ML-r2SCAN with HSE06 band edges gives Ti on O's site in Hf2ON2 (I4/mmm) (remark: further charges may be stable) a transition level above valence band (0/-1) of 2.69 eV.
ML-r2SCAN predicts that Cr₃O₄ (#15) has a formation energy of -2.23 eV/atom.